Formula & Space group & Theory & Lowest principal unscreened plasma frequency [eV] \\
\hline
Er$_3$Ge$_{12}$Bi$_2$Mo$_{18}$Se$_{40}$ & R$\bar{3}$, #148 & ML-DFT-r2SCAN & 0.73 \\
V$_2$Co$_9$Zn & P4/mmm, #123 & ML-DFT-r2SCAN & 2.81 \\
CaYSn$_6$ & P4/mmm, #123 & ML-DFT-r2SCAN & 6.09 \\
Ti$_6$In$_2$Si$_3$Ni$_4$Ru$_9$ & Cmce, #64 & ML-DFT-r2SCAN & 1.24 \\
Sc5LiPt4 & P4/mmm & ML-DFT-r2SCAN & 4.30 \\
Y2Zn6Ni3Pd & I4/mmm & ML-DFT-r2SCAN & 3.34 \\
BaNb$_3$S$_6$ & P6$_3$/mcm, #193 & ML-DFT-r2SCAN & 0.55 \\
Sc5MnNbGe6Ru9 & P2 & ML-DFT-r2SCAN & 1.36 \\
Co10As4Bi & R-3m & ML-DFT-r2SCAN & 2.32 \\
Sc$_2$NiSn & I4/mmm, #139 & ML-DFT-r2SCAN & 2.74 \\
Fe$_3$Mn$_4$ & I4/mmm, #139 & ML-DFT-r2SCAN & 1.86 \\
MoPd5Au2 & I4/mmm & ML-DFT-r2SCAN & 3.19 \\
Ta$_3$Nb$_8$Al & R3m, #160 & ML-DFT-r2SCAN & 3.42 \\
Eu$_3$In$_4$Sn$_2$Au$_6$Se$_{15}$ & I222, #23 & ML-r²SCAN+rVV10 & 0.55 \\
AlIn$_4$Zn$_4$ & I4/mmm, #139 & ML-DFT-r2SCAN & 8.98 \\
Ni$_3$PtGa$_4$ & P4/mmm, #123 & ML-DFT-r2SCAN & 6.18 \\
Y$_6$Mn$_3$Nb$_{12}$Pt$_3$C$_5$ & P4/mmm, #123 & ML-DFT-r2SCAN & 1.31 \\
SrAgGa$_6$ & I422, #97 & ML-DFT-r2SCAN & 3.34 \\
Ba$_6$Sr$_2$Bi$_{10}$Pd$_{14}$Au$_3$ & Immm, #71 & ML-DFT-r2SCAN & 1.87 \\
NbMoRhIr & Pmmm, #47 & ML-DFT-r2SCAN & 7.41 \\
Sr2Pd3ZnGe4 & P-4m2 & ML-DFT-r2SCAN & 3.71 \\
Zn$_3$In$_4$Co$_4$SnAu$_{12}$ & R3, #146 & ML-DFT-r2SCAN & 3.65 \\
Pd$_2$CuZn$_8$ & P$\bar{1}$, #2 & ML-DFT-r2SCAN & 6.78 \\
Sr$_3$In$_2$Pd$_2$ & C2/m, #12 & ML-DFT-r2SCAN & 1.92 \\
Sr2YLu2AgP4 & R-3m & ML-DFT-r2SCAN & 1.14 \\
Ti$_6$InZn & P$\bar{6}$m2, #187 & ML-DFT-r2SCAN & 1.64 \\
ZnRhSn & P4/nmm, #129 & ML-DFT-r2SCAN & 5.25 \\
Sc7TaMn14Al35Co & Pn-3m & ML-DFT-r2SCAN & 1.69 \\
MgHf$_2$Cu$_4$Si$_4$ & Immm, #71 & ML-DFT-r2SCAN & 2.88 \\
TiNi$_8$Ga$_3$ & P2/m, #10 & ML-DFT-r2SCAN & 2.43 \\
Sr2Ni5Si4 & Fmmm & ML-DFT-r2SCAN & 3.12 \\
La$_2$YRh$_4$Ge$_3$ & Cmmm, #65 & ML-DFT-r2SCAN & 2.56 \\